| Crystal | Symmetry | Functional | Mean intraband plasma frequency [eV] |
|---|---|---|---|
| W4Zn4Mn3TaN12 | P-4m2 | ML-r2SCAN, from the Fermi surface | 1.50 |